ML-r2SCAN meta-GGA gives Mg2Cu3Au4 [C2/m, #12] a predicted VBM–CBM gap of 0.0 eV. ML-r2SCAN meta-GGA predicts that Ta8Ti3Bi3SbPtO24 [R3, #146] has a predicted VBM–CBM gap of 0.2 eV. ML-r2SCAN meta-GGA gives TaTiAl4Co12 [Amm2, #38] a predicted VBM–CBM gap of 0.0 eV. ML-r2SCAN+rVV10 predicts that LiIn8Ag7Se4S12 [P21/m, #11] has a predicted VBM–CBM gap of 0.5 eV. ML-r2SCANh predicts that GeMoO4 [Pnna, #52] has a predicted VBM–CBM gap of 1.6 eV. ML-r2SCAN+rVV10 gives LiTbS2 [R-3m, #166] (remark: 4f levels left out) a predicted VBM–CBM gap of 2.2 eV. ML-r2SCAN meta-GGA gives Ca3ZnO [Pm-3m] a predicted VBM–CBM gap of 0.0 eV. ML-r2SCAN+U+rVV10 predicts that SrYNiO4 [I4mm, #107] has a predicted VBM–CBM gap of 0.0 eV.